Approximate values: calculated results with some random noise added.

The approximate DFT (r2SCAN) result for the vacancy formation energy of Mg migration by the vacancy mechanism in Nb (Im-3m, bcc, on Nb's site, paired with a vacancy of Nb) is 2.94 eV.
For the Ga-on-Si defect in atomic layer 3 (site 1, next to 4 Si atoms) of the Si/amorphous Ni0.50Si0.50 junction, sample 3, we find the approximate HSE06 (VASP, unrelaxed) shift of the electron barrier to be about 0.6 eV.
The approximate DFT (r2SCAN) value of the segregation energy per defect for a Σ11(113) grain boundary in Rh with H in hole 1 and H in hole 2 is -0.21 eV.
The value we adopt for the approximate r2SCAN (VASP, relaxed, force limit: 0.01) segregation energy from the bulk of a-Ti0.50(Si,Ge)0.50/Si0.5Ge0.5 interface model 9 with Al_Ge in plane 5 (site 3, first shell of 3 Ge and 1 Si) is about -0.2 eV.
